Surrogate-model predictions

Task: estimate the ML-estimated r2SCAN+rVV10 result for R-3 BaSnF6(11-20) on P-3m1 MgBr2(0001).
Answer: work of separation W<sub>sep</sub> 0.19 J m⁻²

Q: What does ML-estimated r2SCAN+rVV10 give for P63/mcm Y5Ge3(0001) on Fd-3m C(111) (remark: this method failed a lab check: work of separation)?
A: The work of separation W<sub>sep</sub> is 3.98 J m⁻².

Q: What does ML-estimated r2SCAN+rVV10 give for ZrMo<sub>2</sub>(100) [Fd-3m] deposited on B<sub>6</sub>O(01-12) [R-3m] (remark: this method failed a lab check: work of separation)?
A: The work of separation W<sub>sep</sub> is 4.43 J m⁻².

Task: estimate the ML-estimated r2SCAN+rVV10 result for YB<sub>12</sub>(111) [Fm-3m] deposited on SrGeTeO<sub>6</sub>(11-20) [P312] (remark: this method failed a lab check: work of separation).
Answer: work of separation W<sub>sep</sub> 2.69 J m⁻²

Task: estimate the ML-estimated r2SCAN+rVV10 result for Au(110) [Fm-3m] deposited on Ni(110) [Fm-3m].
Answer: work of separation W<sub>sep</sub> 3.05 J m⁻²

Q: What does ML-estimated r2SCAN+rVV10 give for YGe<sub>3</sub>(001) [Cmcm] deposited on WC(10-11) [P-6m2]?
A: The work of separation W<sub>sep</sub> is 3.03 J m⁻².

Q: What does ML-estimated r2SCAN+rVV10 give for NdMg<sub>2</sub>(100) [Fd-3m] deposited on LaRh(001) [Cmcm]?
A: The work of separation W<sub>sep</sub> is 1.92 J m⁻².

Q: What does ML-estimated r2SCAN+rVV10 give for TiSi<sub>2</sub>(111) [Fddd] deposited on NaCl(100) [Fm-3m] (remark: this method failed a lab check: work of separation)?
A: The work of separation W<sub>sep</sub> is 0.25 J m⁻².

Q: What does ML-estimated r2SCAN+rVV10 give for CuTe(001) [Pmmn] deposited on TbMg(100) [Pm-3m]?
A: The work of separation W<sub>sep</sub> is 2.2 J m⁻².

Q: What does ML-estimated r2SCAN+rVV10 give for K<sub>3</sub>Sb(0001) [P6<sub>3</sub>/mmc] deposited on Cu<sub>2</sub>O(111) [Pn-3m]?
A: The work of separation W<sub>sep</sub> is 1.19 J m⁻².

Task: estimate the ML-estimated r2SCAN+rVV10 result for Pt(111) [Fm-3m] deposited on MoP(10-11) [P-6m2].
Answer: work of separation W<sub>sep</sub> 4.23 J m⁻²

Q: What does ML-estimated r2SCAN+rVV10 give for Ti<sub>2</sub>AlN(0001) [P6<sub>3</sub>/mmc] deposited on ZrTe(11-20) [P-6m2]?
A: The work of separation W<sub>sep</sub> is 2.95 J m⁻².

Q: What does ML-estimated r2SCAN+rVV10 give for Ti<sub>2</sub>C(100) [Fd-3m] deposited on Cu<sub>2</sub>CdSiTe<sub>4</sub>(001) [I-42m] (remark: this method failed a lab check: work of separation)?
A: The work of separation W<sub>sep</sub> is 1.77 J m⁻².

Q: What does ML-estimated r2SCAN+rVV10 give for SrMg(110) [Pm-3m] deposited on BaSnO<sub>3</sub>(100) [Pm-3m] (remark: this method failed a lab check: work of separation)?
A: The work of separation W<sub>sep</sub> is 2.48 J m⁻².

Task: estimate the ML-estimated r2SCAN+rVV10 result for P-3m1 TiSe2(0001) on P21/c Co2Al9(011).
Answer: work of separation W<sub>sep</sub> 1.19 J m⁻²

Q: What does ML-estimated r2SCAN+rVV10 give for the interface between Ce(111) and B-ended VB<sub>2</sub>(0001) (aluminium diboride type) (remark: this method has passed no lab check, and failed one on pairs that react)?
A: The work of separation W<sub>sep</sub> is 4.48 J m⁻².

Task: estimate the ML-estimated r2SCAN+rVV10 result for Cmcm TiSi2(001) on P-3m1 Ag2BaS2(10-11) (remark: this method failed a lab check: work of separation).
Answer: work of separation W<sub>sep</sub> 0.97 J m⁻²

Task: estimate the ML-estimated r2SCAN+rVV10 result for Cu<sub>2</sub>MgSiS<sub>4</sub>(110) [Pmn2<sub>1</sub>] deposited on RuSb<sub>2</sub>(010) [Pnnm].
Answer: work of separation W<sub>sep</sub> 0.46 J m⁻²

Task: estimate the ML-estimated r2SCAN+rVV10 result for Ru(0001) on V2O5(001) (shcherbinaite structure) (remark: this method failed a lab check: a work of adhesion's change between two substrates).
Answer: work of separation W<sub>sep</sub> 1.19 J m⁻²

Task: estimate the ML-estimated r2SCAN+rVV10 result for SiC(100) [F-43m] deposited on CsF(100) [Fm-3m].
Answer: work of separation W<sub>sep</sub> 0.53 J m⁻²

Task: estimate the ML-estimated r2SCAN+rVV10 result for Ta<sub>2</sub>AlC(0001) [P6<sub>3</sub>/mmc] deposited on OsAl<sub>2</sub>(101) [I4/mmm] (remark: this method failed a lab check: work of separation).
Answer: work of separation W<sub>sep</sub> 4.43 J m⁻²

Task: estimate the ML-estimated r2SCAN+rVV10 result for TaB<sub>2</sub>(0001) [P6/mmm] deposited on Be(0001) [P6<sub>3</sub>/mmc].
Answer: work of separation W<sub>sep</sub> 4.54 J m⁻²

Q: What does ML-estimated r2SCAN+rVV10 give for the interface between Y(0001) and V<sub>2</sub>C(110) (ζ-Fe2N type) (remark: this method has passed no lab check, and failed one on pairs that react)?
A: The work of separation W<sub>sep</sub> is 3.2 J m⁻².

Task: estimate the ML-estimated r2SCAN+rVV10 result for Cr<sub>2</sub>AlC(10-10) [P6<sub>3</sub>/mmc] deposited on Ta<sub>3</sub>B<sub>2</sub>(110) [P4/mbm].
Answer: work of separation W<sub>sep</sub> 3.47 J m⁻²